These calculated values have been blurred a little, so none is exact.

Entry for Sc replacing Al or Ga at the interface of Al0.25Ga0.75N grown on GaN(0001) (2.85×10¹⁴ per cm²): approximate hybrid DFT (HSE06) impurity segregation energy (interface minus bulk GaN) = about -0.1 eV.
Checked the approximate DFT (r2SCAN) segregation energy from bulk Ge for F as an interstitial at the interface of Ge on Si(001) (1.69×10¹⁴ per cm²) and got -0.05 eV.
In this work, the segregation energy from bulk Si for interstitial Li at the Ge/Si(110) interface (0.8×10¹⁴ per cm²) at the approximate DFT (r2SCAN) level is -0.1 eV.
The segregation energy from bulk Si obtained with approximate hybrid DFT (HSE06) for Na as an interstitial at the interface of Si on Si0.75Ge0.25(001) (1.66×10¹⁴ per cm²) (remark: the alloy is an ordered stand-in) is about -0.11 eV.
Evaluating the impurity segregation energy (interface minus bulk In0.5Ga0.5As) for In0.5Al0.5As on (001) In0.5Ga0.5As with Sb substitution for As at the interface (1.44×10¹⁴ per cm²) with approximate hybrid DFT (HSE06) gives about -0.07 eV.
Turning to Sb in place of As or P at the interface of In0.5Ga0.5As on InP(001) (0.72×10¹⁴ per cm²), the approximate DFT (r2SCAN) impurity segregation energy (interface minus bulk InP) amounts to -0.1 eV.
If you need the segregation energy from bulk Ge for B in place of Ge at the interface of GaAs on Ge(001) (1.55×10¹⁴ per cm²), approximate hybrid DFT (HSE06) gives about -0.09 eV.
We report the approximate DFT (r2SCAN) segregation energy from bulk Si for interstitial O at the Ge/Si(111) interface (1.95×10¹⁴ per cm²) as 0.00 eV.
Checked the approximate hybrid DFT (HSE06) segregation energy from bulk Si for N substituting for Ge or Si at the Ge/Si(001) heterointerface (1.69×10¹⁴ per cm²) (remark: another sort of site lies lower) and got 0.0 eV.
With approximate hybrid DFT (HSE06), the impurity segregation energy (interface minus bulk In0.5Ga0.5As) for manganese incorporated on aluminum, gallium or indium sites at the interface between In0.5Al0.5As and the In0.5Ga0.5As(001) substrate (1.44×10¹⁴ per cm²) is about 0.01 eV.
Turning to substitutional Si on the Ge site at the GaAs/Ge(110) interface (0.73×10¹⁴ per cm²), the approximate DFT (r2SCAN) segregation energy from bulk Ge amounts to 0.03 eV.
Q: What is the approximate DFT (r2SCAN) impurity segregation energy (interface minus bulk In0.5Al0.5As) for Sc replacing Al or In at the interface of In0.5Al0.5As grown on InP(001) (0.72×10¹⁴ per cm²)? A: -0.2 eV.
Note that the approximate hybrid DFT (HSE06) impurity segregation energy (interface minus bulk GaSb) for H as an interstitial at the interface of InAs on GaSb(001) (1.33×10¹⁴ per cm²) is about -0.01 eV.
Going by approximate hybrid DFT (HSE06), the segregation energy from bulk Si for Se substituting for Ge or Si at the Ge/Si(111) heterointerface (1.95×10¹⁴ per cm²) should be 0.0 eV.
Approximate DFT (r2SCAN) puts the impurity segregation energy (interface minus bulk In0.25Ga0.75As) for In0.25Ga0.75As on (001) GaAs with Sb substitution for As at the interface (0.78×10¹⁴ per cm²) at about -0.03 eV.
Approximate hybrid DFT (HSE06) predicts the segregation energy from bulk Ge for substitutional In on Ge or Si sites at the Si0.5Ge0.5/Ge(001) interface (1.55×10¹⁴ per cm²) (remark: the alloy is an ordered stand-in) to be 0.0 eV.
Property: impurity segregation energy (interface minus bulk Si0.25Ge0.75); system: substitutional Pb on Ge or Si sites at the Ge/Si0.25Ge0.75(001) interface (1.59×10¹⁴ per cm²) (remark: the alloy is an ordered stand-in); approximate hybrid DFT (HSE06) value: about -0.02 eV.
